| Compound | Space group | Method | Remark | Result |
|---|---|---|---|---|
| NiAl (110)/B-ended TiB2 (0001) | - | ML-r2SCAN+rVV10 | this method failed a lab check | work of separation (WoS) 4.04 J m-2 |
| cubic Lu2S3 (lutetium sulfide) | Ia-3, no. 206 | ML-DFT-r2SCAN | - | lattice contribution to the thermal conductivity at 300 K (directional average, single isotope per element, r2SCAN + BTE) 6.1 W/mK |